All values below are estimates from a machine-learned model of what the named method would give, not calculations or measurements. Some random noise has been added.

In this work, the film-substrate work of separation (including relaxation, with the impurity remaining on the surface where it is more stable) for W(110) deposited over 7.3 O atoms per square nanometre on NbN(110) (remark: this method has passed no lab check, and failed one on pairs that react) at the surrogate r²SCAN+rVV10 level is about 2.33 J/m2.
Going by surrogate r²SCAN, the relaxed separation energy per unit area for an overlayer of Mg(0001) on Ti-terminated Ti2AlN(0001) with 1.1e15 Al atoms per square centimetre at the buried interface (remark: not checked against measurements) should be 1.7 J/m2.
Result for one Pt atom in an interstitial position sitting between the Hf0.5Zr0.5O1.45N0.36 film and the Si(100) surface (remark: an idealized interface; a learned potential made the glass), surrogate r²SCAN level, best-site segregation energy: about -1.2 eV.
The separation energy per unit area (after relaxation, impurity kept on the side that minimizes the energy) obtained with surrogate r²SCAN+rVV10 for an overlayer of Pb(111) on baddeleyite-type ZrO2(-111) with 1.3e15 atoms/cm² of Ti at the buried interface (remark: this method failed a lab check: a work of adhesion's change between two substrates) is 2.2 J/m2.
This section concerns Te on C's site next to interstitial Sc in 4H-SiC (P63mc), whose E_b (neutral pair from neutral constituents, energy cost of separating the pair) in surrogate HSE06 is -0.2 eV.
Question: For a vacancy whose nearest neighbours include two Zn in diamond-cubic Ge (Fd-3m), what is the total neutral-cluster binding energy in surrogate HSE06? Answer: 2.1 eV.
The value we adopt for the surrogate r²SCAN segregation energy (negative when the best interface site is more stable than a site inside the semiconductor) of one Cu atom in an interstitial position at the interface of Si(100) with an overlayer of Sn0.6Zn0.4O1.6 (remark: an idealized interface; a learned potential made the glass) is -0.8 eV.
Using surrogate HSE06, we find that the pair binding energy (isolated defects minus complex) for neutral defects for a nickel–vacancy defect pair (Ni_W–V_Se) in 2H-Se2W is about 1.7 eV.
Surrogate r²SCAN predicts the best-site segregation energy for the LaSi/Ge(110) heterointerface hosting an extra Cu atom between lattice sites (remark: an idealized interface) to be -1.8 eV.
For a system consisting of the 1NN complex of an extra Pt atom on the monolayer with an extra S atom on the monolayer in 1L MoSe2, the surrogate HSE06 complex binding energy (sum of the two neutral formation energies minus that of the neutral pair) is 2.6 eV.
If you need the work of separation after relaxation for the Pb(111)/RuB2(110) junction incorporating an amount of N equivalent to 0.90 ML (remark: not checked against measurements), surrogate r²SCAN gives 1.0 J/m2.
Here the relaxed work of adhesion for β-gallia-type Ga2O3(100) covered first with Cl impurities at 5.7e14 cm⁻² and then with Os(0001) (remark: this method failed a lab check: a work of adhesion's change between two substrates) is given by surrogate r²SCAN+rVV10 as about 0.36 J/m2.
Based on surrogate r²SCAN, the interfacial segregation energy (energy at the preferred interface site, taking the semiconductor interior as zero) for Yb (fcc) on Si(110) with Zn at a site normally held by Si at the interface (remark: an idealized interface) is estimated at about -1.9 eV.
Entry for O on As's site next to interstitial Pd in cubic BAs (F-43m): surrogate HSE06 complex binding energy (neutral defects, positive if bound) = 2.86 eV.
This section concerns Y2Au on SiGe(100) with interstitial S at the interface (remark: an idealized interface), whose interface segregation energy (referenced to the dopant inside the semiconductor, negative if the best interface site attracts it) in surrogate r²SCAN is about -6.0 eV.
What does surrogate r²SCAN give for the interfacial dopant segregation energy of the Ga-on-Si substitution at the interface of Si(110) with an overlayer of Sc3In (remark: an idealized interface)? -1.1 eV.
For S on Ge's site next to interstitial Cu in zinc-blende SiGe (F-43m, an ordered alloy), the surrogate HSE06 pair binding energy for neutral pair from neutral constituents (isolated defects minus complex) is about 1.11 eV.
The table lists the surrogate r²SCAN+rVV10 relaxed work of separation for Nb(110)/MgO(001) with an amount of B equivalent to 0.67 ML between film and substrate (remark: this method failed a lab check: a work of adhesion's change between two substrates) as 1.15 J/m2.
